Machine-learning estimates, not calculations

According to surrogate r²SCAN+rVV10, a Ce(001) coating on TiC(110) (remark: this method has passed no lab check, and failed one on pairs that react) has a work of separation of 4.19 J/m².
At the surrogate r²SCAN+rVV10 level, a tetragonal Sn(110)/CaF2-type NiSi2(111) stack shows a work of separation of 1.49 J/m².
At the surrogate r²SCAN+rVV10 level, a cubic NbO(100)/hexagonal LiPd(10-10) stack shows a work of separation of 3.39 J/m².
According to surrogate r²SCAN+rVV10, Be(0001) on ZnO(11−20) (wurtzite structure) (remark: this method failed a lab check: a work of adhesion's change between two substrates) has a work of separation of 1.82 J/m².
According to surrogate r²SCAN+rVV10, a face-centered cubic Al(100)/hexagonal close-packed Lu(10-10) stack has a work of separation of 2.79 J/m².
According to surrogate r²SCAN+rVV10, a Ga(010) coating on YB-terminated YB2(11−21) (remark: this method has passed no lab check, and failed one on pairs that react) has a work of separation of 1.99 J/m².
At the surrogate r²SCAN+rVV10 level, a tetragonal MnGa(001)/trigonal PtSe2(0001) stack shows a work of separation of 1.93 J/m².
According to surrogate r²SCAN+rVV10, a tetragonal WO3(001)/monoclinic Ca3V2O8(100) stack has a work of separation of 0.63 J/m².